Learned estimates of DFT results for materials that may not exist

amorphous Y45Si37Ti18 oxide by an ML model of a learned potential -> density ρ 4.00 g/cm3
monoclinic BaCO3 (C2/c, No. 15), C and Ba on each other's sites, charge: 0 by ML-r²SCAN -> ΔE for site exchange of a nearby atom pair 6.79 eV
cubic ZrIrBi (F-43m, No. 216), absolute temperature 300 K by ML-r²SCAN -> isotopically pure lattice thermal conductivity 13.7 W m⁻¹ K⁻¹
orthorhombic MgSiO3 (Fmmm, No. 69) by ML-r²SCAN -> rigidity modulus 64 GPa
monoclinic Ni30OsSb9(20-1) surface (Cm, No. 8) by ML-RPBE -> ΔE_N (RPBE) -0.08 eV
monoclinic Pb2TeO5(100) surface (C2/c, No. 15) by ML-r2SCAN+rVV10 -> ionization potential 5.82 eV
tetragonal ScN4ZnGa2 (P4/mmm, No. 123) by ML-r²SCAN -> bulk modulus B 180 GPa
Pr2O2Te(101) [I4/mmm]/ZnS(0001)A [P63mc] interface by ML-r2SCAN+rVV10 (remark: this method failed a lab check) -> work of separation 0.76 J m⁻²
Ti3Ga/Ge(110) interface by ML-r²SCAN -> energy per unit interface area 0.12 J m⁻²
Cu54Au11 (P-6) by ML-r²SCAN -> room-temperature resistivity 3.97 μΩ-cm
Cd0.0625Mg0.9375Se0.75Te0.25/Hg0.1875Cd0.125Mg0.6875Se on ZnTe(001) by ML-HSE06 + spin-orbit coupling (remark: this method failed a lab check) -> conduction band offset (Hg0.1875Cd0.125Mg0.6875Se relative to Cd0.0625Mg0.9375Se0.75Te0.25) -0.77 eV
tetragonal La2Sc5P6 (I4/mmm, No. 139) by ML-r²SCAN -> estimated energy gap 0.00 eV
orthorhombic YTaO2(TeO3)2(101) surface (Cmce, No. 64) by ML-r²SCAN -> surface energy γ 0.63 J m⁻²
a-Y0.51La0.49O1.5 by ML-r2SCAN+rVV10 (remark: a learned potential made the glass) -> energy of formation from the elements -3.72 eV/atom
monolayer InSe on Hf(0001) by ML-r2SCAN+rVV10 with HSE06 band edges (remark: this method failed a lab check) -> Schottky barrier height for electrons 0.98 eV
YScO3/AgTaO3 heterojunction grown on LaIn0.5Lu0.5O3(001) by an ML model of a dielectric-dependent hybrid + spin-orbit coupling (remark: this method failed a lab check) -> conduction band offset (AgTaO3 relative to YScO3) -2.43 eV
cubic Sc3ThIr4(100) surface (Pm-3m, No. 221) by an ML model of the study of adsorption in HSE06 (starting from r2SCAN's structures) -> hybrid-DFT (HSE06) adsorption energy for *N -1.17 eV
amorphous SiO2/HfO2 with a dipole layer of Tl oxide (10.9×10¹⁴ cations/cm²) by ML-r²SCAN (remark: a learned potential made the glass; this method failed a lab check; the HfO2 is largely crystalline) -> threshold voltage shift -1.157 V
Zr3Si2 on AlGaN2(000-1) by ML-r2SCAN with HSE06 band edges (remark: this method failed a lab check) -> Schottky barrier height for electrons 1.74 eV
P2S5 (C2/c) by ML-r²SCAN (remark: without LO-TO splitting) -> highest optical phonon frequency at Γ 688 cm-1
hexagonal InGaO3(10-10) surface (P63/mmc, No. 194) by ML-r²SCAN -> surface energy γ 1.22 J m⁻²
tetragonal NaIn3Sb2Te2 (P-4m2, No. 115) by ML-HSEsol -> optical permittivity ε_opt 9.4
CsPbF3(100) [Pm-3m]/SrMnO3(100) [Pm-3m] interface by ML-r2SCAN+rVV10 (remark: this method failed a lab check) -> work of separation 1.60 J m⁻²
monoclinic Ra20HfZr7N24 (C2/c, No. 15) by ML-r²SCAN -> average electron effective mass 0.50 m₀
trigonal LaCrTaO6 (P-31c, No. 163) by ML-r2SCAN+U -> average electron effective mass 3.9 m₀
tetragonal La2MoO6 (I-42m, No. 121) by ML-r²SCAN -> optical permittivity ε_opt 3.84
SrAg5(10-10) [P6/mmm]/InGaSb2(001) [P-4m2] [zincblende (100)] by ML-r2SCAN+rVV10 with HSE06 band edges (remark: this method failed a lab check) -> Schottky barrier height for electrons 0.05 eV
AgNb0.5Ta0.5O3/Bi0.5La0.5ScO3 heterojunction grown on SrTiO3(001) by an ML model of a dielectric-dependent hybrid + spin-orbit coupling (remark: this method failed a lab check) -> conduction band offset (La0.5Bi0.5ScO3 relative to AgTa0.5Nb0.5O3) 1.18 eV
rhombohedral Sc3AgGeB3C11 (R3, No. 146) by ML-r²SCAN -> rigidity modulus 84 GPa
tetragonal LiInSnO4 (P4122, No. 91), Zn_Li, at the defect's most favorable μ limit by ML-r2SCAN with HSE06 band edges (remark: further charges may be stable) -> energy of defect formation with the Fermi level at the gap centre -1.02 eV
In0.1875Ga0.8125As0.25Sb0.75/Ga0.25Al0.75Sb heterojunction grown on GaAs0.5625Sb0.4375(001) by ML-HSE06 + spin-orbit coupling (remark: this method failed a lab check) -> conduction band offset (Al0.75Ga0.25Sb relative to In0.1875Ga0.8125As0.25Sb0.75) 0.23 eV
double-layer As2O3 by ML-r2SCAN+rVV10 (remark: this method failed a lab check) -> work of separation 0.285 J m⁻²